According to ML-DFT-r2SCAN, Ca6Pb10Hf5O16S10 (I4/mmm, No. 139) has a G-modulus of 42.7 GPa.

According to ML-DFT-HSE06, Te-Ga glass (19 at.% Ga, balance Te) (remark: a learned potential made the glass) has a predicted bandgap energy with band tails omitted of 1.24 eV.